cubic Mg2Si, carbon interstitial defect (C_i) by an ML model of the study of a defect (r²SCAN, against HSE06's band edges) (remark: further charges may be stable) => defect formation energy for a midgap Fermi level, minimized over the allowed atomic chemical potentials 2.9 eV
orthorhombic ordered BaSe0.8Te0.2 [Immm, no. 71], arsenic substitutional on selenium (As_Se), in the growth environment that most promotes this defect by ML-r²SCAN+rVV10 with HSE06 band edges (remark: further charges may be stable) => formation energy for E_F in the middle of the band gap 0.8 eV